ML-r²SCAN gives RuFe$_4$Sc$_5$ in No. 123 an unscreened Drude plasma frequency ħω_p of 3.67 eV.
ML-r²SCAN predicts that Cu$_4$Se$_3$ in No. 176 has an unscreened Drude plasma frequency ħω_p of 2.87 eV.
ML-r²SCAN gives Y3Pd2Ag2 in Cmmm an unscreened Drude plasma frequency ħω_p of 4.26 eV.
ML-r²SCAN predicts that Pd$_7$BiNi$_2$Zr in No. 123 has an unscreened Drude plasma frequency ħω_p of 3.15 eV.
ML-r²SCAN gives In$_2$IrLa in No. 63 an unscreened Drude plasma frequency ħω_p of 3.74 eV.
ML-r2SCAN+rVV10 predicts that Zn3Bi3Sb3Te2P4 in P4/mmm has an unscreened Drude plasma frequency ħω_p of 2.41 eV.
ML-r²SCAN gives AuIrSc$_2$ in No. 225 an unscreened Drude plasma frequency ħω_p of 5.85 eV.
ML-r²SCAN gives Al$_2$Pd$_2$La in No. 129 an unscreened Drude plasma frequency ħω_p of 4.39 eV.
ML-r2SCAN+rVV10 gives Sc$_3$Sr$_2$TeAs$_3$ in No. 65 an unscreened Drude plasma frequency ħω_p of 2.12 eV.
ML-r²SCAN gives VCuSc in No. 44 an unscreened Drude plasma frequency ħω_p of 2.85 eV.
ML-r²SCAN predicts that CaOs4Sn6 in I-42m has an unscreened Drude plasma frequency ħω_p of 1.50 eV.
ML-r²SCAN gives TiCu$_3$Ga$_4$ in No. 123 an unscreened Drude plasma frequency ħω_p of 5.14 eV.
ML-r²SCAN gives Pd$_5$HfSb in No. 123 an unscreened Drude plasma frequency ħω_p of 2.61 eV.
ML-r²SCAN predicts that CaMgTi9Mn3Mo2N7 in P21/m has an unscreened Drude plasma frequency ħω_p of 2.27 eV.
ML-r²SCAN predicts that In$_{12}$LaSr$_2$ in No. 44 has an unscreened Drude plasma frequency ħω_p of 3.94 eV.
ML-r²SCAN predicts that CdPd$_2$Mn in No. 140 has an unscreened Drude plasma frequency ħω_p of 4.49 eV.
ML-r²SCAN predicts that AuSi$_2$As$_4$ in No. 121 has an unscreened Drude plasma frequency ħω_p of 3.35 eV.
ML-r²SCAN predicts that InZnSb$_6$ in No. 123 has an unscreened Drude plasma frequency ħω_p of 5.99 eV.
ML-r²SCAN gives Cu6Fe5Ga in Cmmm an unscreened Drude plasma frequency ħω_p of 5.89 eV.
ML-r²SCAN predicts that Ta12Mn4V12GaNi3 in C2/m has an unscreened Drude plasma frequency ħω_p of 2.61 eV.
ML-r²SCAN gives TiYSnC in P-3m1 an unscreened Drude plasma frequency ħω_p of 3.83 eV.
ML-r²SCAN gives Eu2NiSn2 in C2/m an unscreened Drude plasma frequency ħω_p of 2.15 eV.
ML-r²SCAN predicts that Zn$_2$InHo$_2$ in No. 143 has an unscreened Drude plasma frequency ħω_p of 2.97 eV.
ML-r²SCAN gives Y2InAl2 in P4/mbm an unscreened Drude plasma frequency ħω_p of 3.24 eV.